In6 O12 W1 in R-3 / ML-r2SCAN / electron band mass: 0.30 m0
C14H15SeN2 in P21 / ML-r²SCAN+rVV10 / electron band mass: 5.9 m0
NaYCl4 in P-1 / ML-r²SCAN+rVV10 / electron band mass: 2.34 m0
Ag1 Ge1 Lu5 O14 Sr4 in P21 / ML-r2SCAN / electron band mass: 0.57 m0